Estimated by a model fitted to DFT

Crystal; Functional; Remark; Work of separation [J/m²]
B-terminated aluminium diboride-type MgB₂(0001) covered by Ag(111); surrogate r2SCAN+rVV10; this method has passed no lab check, and failed one on pairs that react; 2.75
V₂AlC(0001)/AlAs(110) stack; surrogate r2SCAN+rVV10; this method failed a lab check: work of separation; 2.86
MgSiAs₂(110)/CaO(100) stack; surrogate r2SCAN+rVV10; -; 0.54
P63/mmc Co(0001) on Fm-3m PrH2(111); surrogate r2SCAN+rVV10; -; 2.77
Pm-3m RuAl(110) on Fd-3m ZnGa2O4(110); surrogate r2SCAN+rVV10; this method failed a lab check: work of separation; 1.75
CuAu₃(100)/ZnSe(100) stack; surrogate r2SCAN+rVV10; this method failed a lab check: work of separation; 1.41
P63/mmc NiSb(10-11) on P6/mmm YSi2(10-10); surrogate r2SCAN+rVV10; -; 2.63
Ti₂C(110)/TaN(101̄0) [P6̄m2] stack; surrogate r2SCAN+rVV10; -; 3.17